Machine-learning estimates, not calculations

| Crystal | Symmetry | Case | Theory | Result |
|---|---|---|---|---|
| monoclinic HfO2 | - | interstitial Cu next to interstitial H | estimated HSE06 | neutral-state association energy 3.17 eV |
| 4H-SiC | P63mc | substitutional Mg on the Si site directly beside the In-on-C substitution | ML-estimated HSE06 | E_B (neutral) 2.74 eV |
| α-Al2O3 | - | yttrium at an aluminum site beside arsenic in place of one aluminum atom | surrogate HSE06 | binding energy for E_F pinned at mid-gap 0.22 eV |